Surrogate-model predictions

| Compound | Method | Remark | Ideal work of separation [J/m^2] |
|---|---|---|---|
| PtTe (0001)/V6C5 (0001) interface | ML-estimated r²SCAN+rVV10 | - | 1.23 |
| TaRu (111)/Sr (10-11) interface | ML-estimated r²SCAN+rVV10 | - | 2.87 |
| P6/mmm TiB2(10-11) on Pm-3m VTc(111) | ML-estimated r²SCAN+rVV10 | - | 4.18 |
| Pm-3m AuZn(110) on Cmcm ZrSi(001) | ML-estimated r²SCAN+rVV10 | - | 2.64 |
| CaZn2As2 (10-11)/monoclinic BiVO4 (11-1) interface | ML-estimated r²SCAN+rVV10 | - | 0.7 |
| RuO2 (101)/YPo (100) interface | ML-estimated r²SCAN+rVV10 | - | 2.83 |
| P6/mmm AlB2(10-11) on P6/mmm TiB2(10-11) | ML-estimated r²SCAN+rVV10 | - | 4.88 |
| LaRh (001)/LaGaO3 (110) interface | ML-estimated r²SCAN+rVV10 | this method failed a lab check: work of separation | 2.03 |
| NdTe (100)/Ti2GaC (0001) interface | ML-estimated r²SCAN+rVV10 | - | 2.23 |
| Mg (0001)/ZnGeN2 (100) interface | ML-estimated r²SCAN+rVV10 | this method failed a lab check: work of separation | 2.09 |
| HoRh (110)/Mg3Sb2 (01-11) interface | ML-estimated r²SCAN+rVV10 | this method failed a lab check: work of separation | 1.57 |
| Mo2C (111)/Li (100) interface | ML-estimated r²SCAN+rVV10 | - | 2.47 |
| Au (110)/Ir (110) interface | ML-estimated r²SCAN+rVV10 | - | 3.34 |
| In (101)/Sr2NI (0001) interface | ML-estimated r²SCAN+rVV10 | this method failed a lab check: work of separation | 0.26 |
| P63/mmc Mo2GaC(0001) on P-3m1 Co2AlSi2(0001) | ML-estimated r²SCAN+rVV10 | - | 4.58 |
| Lu (10-11)/Ta (100) interface | ML-estimated r²SCAN+rVV10 | - | 3.7 |
| HfRu (110)/ErAs (100) interface | ML-estimated r²SCAN+rVV10 | - | 2.33 |
| Fm-3m PaAs(100) on Pm-3m RuAl(100) | ML-estimated r²SCAN+rVV10 | - | 5.7 |
| CuAl2 (110)/La2BiO2 (101) interface | ML-estimated r²SCAN+rVV10 | - | 1.37 |
| LaBi (100)/TaN (11-20) (P-62m) interface | ML-estimated r²SCAN+rVV10 | - | 1.41 |
| AlP (110)/ZrOS (110) interface | ML-estimated r²SCAN+rVV10 | - | 1.63 |
| V3B4 (112)/Fe (111) interface | ML-estimated r²SCAN+rVV10 | - | 5.01 |
| Nb2Se3 (10-1)/MgAu (110) interface | ML-estimated r²SCAN+rVV10 | - | 0.88 |
| Pn-3m Ag2O(110) on F-43m AlAs(110) | ML-estimated r²SCAN+rVV10 | - | 2.21 |